ML-r²SCAN+rVV10 gives the interface between Cu₃Au(111) and ZnF₂(110) (remark: this method failed a lab check) an interface separation energy of 0.7 J m⁻².

ML-r²SCAN+rVV10 gives the interface between CuAu(101) and BaWO₄(001) (remark: this method failed a lab check) an interface separation energy of 0.5 J m⁻².

ML-r²SCAN+rVV10 gives the interface between Hf(0001) and Sr₂TiO₄(001) (remark: this method failed a lab check) an interface separation energy of 1.6 J m⁻².

ML-r²SCAN+rVV10 gives the interface between Ba(110) and C54-structured TiSi₂(001) (remark: this method failed a lab check) an interface separation energy of 1.6 J m⁻².

ML-r²SCAN+rVV10 gives the interface between Ir(001) and Si-terminated CoSi(111) (remark: this method failed a lab check) an interface separation energy of 4.7 J m⁻².

ML-r²SCAN+rVV10 predicts that the interface between TiAl(101) and B-terminated YB₂(0001) (remark: this method failed a lab check) has an interface separation energy of 5.6 J m⁻².

ML-r²SCAN+rVV10 predicts that Cu3Au(111) on Ti-ended Ti3AlC2(0001) (312 MAX structure) (remark: this method failed a lab check) has an interface separation energy of 4.1 J m⁻².

ML-r²SCAN+rVV10 gives La(001) on NiSi(011) (MnP structure) (remark: this method failed a lab check) an interface separation energy of 3.2 J m⁻².

ML-r²SCAN+rVV10 gives RuAl(110) on TaN-ended TaN(10−11) (tungsten carbide structure) (remark: this method failed a lab check) an interface separation energy of 3.7 J m⁻².

ML-r²SCAN+rVV10 predicts that the interface between Bi(0001) and Al₂SiO₅(001) (remark: this method failed a lab check) has an interface separation energy of 0.4 J m⁻².

ML-r²SCAN+rVV10 gives the interface between NiAl(110) and Si-terminated Mo₃Si(110) (remark: this method failed a lab check) an interface separation energy of 3.1 J m⁻².

ML-r²SCAN+rVV10 predicts that the interface between Cu(111) and NiGe(011) (remark: this method failed a lab check) has an interface separation energy of 2.5 J m⁻².